Estimated by a model fitted to DFT

According to ML-estimated r2SCAN, Fe_i with charge 0 in HfO2 (P21/c) (monoclinic) has an energy barrier for diffusion (excluding formation) of 2.34 eV.
According to estimated HSE06, the first-neighbour pair formed by Mn at an interstitial site and the B_C substitutional defect in 4H-SiC has a binding energy (positive if they attract) (between neutral defects) of 2.67 eV.